Q: What does ML-r2SCAN give for a neutral Mg vacancy in Mg2Ge3O8 in P4_332 (under magnesium-rich conditions)?
A: The energy of formation is 9.87 eV.

Task: estimate the ML-r2SCAN result for a neutral Tb vacancy in TbPt2Zn2 in I4/mmm (under terbium-rich conditions).
Answer: energy of formation 4.36 eV

Task: estimate the ML-r2SCAN+rVV10 result for a neutral Sb vacancy in Sr2Sb in I4/mmm (Sb-rich).
Answer: energy of formation 4.11 eV

Task: estimate the ML-PBEsol result for a neutral Ca vacancy in CaPdGa3 in Cmcm (under calcium-rich conditions).
Answer: energy of formation 3.41 eV